Within ML-r²SCAN, amorphous Hf78Mo22 oxide (remark: a learned potential made the glass) is found to have a low-frequency dielectric constant of 17.9. 36Al2O3–24Nb2O5–40TiO2 glass (mol%) was studied in ML-r²SCAN (remark: a learned potential made the glass), where its low-frequency dielectric constant equals 17.1. Within ML-r²SCAN, 38.7HfO2–32.3SiO2–15.5La2O3–13.5Ta2O5 glass (mol%) (remark: a learned potential made the glass) is found to have a low-frequency dielectric constant of 15.4. 86ZrO2–14SiO2 glass (mol%) was studied in ML-r²SCAN (remark: a learned potential made the glass), where its low-frequency dielectric constant equals 20.5. 37Ta2O5–46.6BaO–16.4SiO2 glass (mol%) was studied in ML-r²SCAN (remark: a learned potential made the glass), where its low-frequency dielectric constant equals 14.0. 33.1Al2O3–59.2SiO2–7.7La2O3 glass (mol%) was studied in ML-r²SCAN (remark: a learned potential made the glass), where its low-frequency dielectric constant equals 7.8. S22Se59Sb19 glass was studied in ML-r²SCAN (remark: a learned potential made the glass), where its low-frequency dielectric constant equals 14.2. Within ML-r²SCAN, Zn39Nb28Se33 glass (remark: a learned potential made the glass) is found to have a low-frequency dielectric constant of 17.3. amorphous Al94Sr6 oxide was studied in ML-r²SCAN (remark: a learned potential made the glass), where its low-frequency dielectric constant equals 8.8. Within ML-r²SCAN, Ba37Si4Se35Te24 glass (remark: a learned potential made the glass) is found to have a low-frequency dielectric constant of 16.8. 25.4Sc2O3–24.6P2O5–36.1ZrO2–13.9B2O3 glass (mol%) was studied in ML-r²SCAN (remark: a learned potential made the glass), where its low-frequency dielectric constant equals 10.9. Within ML-r²SCAN, amorphous In98W2 oxide (remark: a learned potential made the glass) is found to have a low-frequency dielectric constant of 16.5.